Machine-learning estimates, not calculations

## SrNb4O6(001)/W2B(211) interface
ML-estimated r2SCAN+rVV10 results
work of separation: 1.84 J m-2

## V2AlC(0001)/Bi2O2Se(103) interface
ML-estimated r2SCAN+rVV10 results
remark: this method failed a lab check: work of separation
work of separation: 3.4 J m-2